# ML estimates for materials that may not exist (not first-principles results)

1. film of zircon-type TaBO$_{4}$ (110) on tetragonal AlInAs$_{2}$ (100) [zincblende (110)]: ML-r2SCAN+rVV10 with HSE06 band edges VBO (TaBO$_{4}$ − AlInAs$_{2}$) -3.8 eV
2. C2/c Y2SiO5(10-1) on C2/c CaGa4O7(100): ML-r2SCAN+rVV10 with HSE06 band edges VBO (Y$_{2}$SiO$_{5}$ − CaGa$_{4}$O$_{7}$) -0.2 eV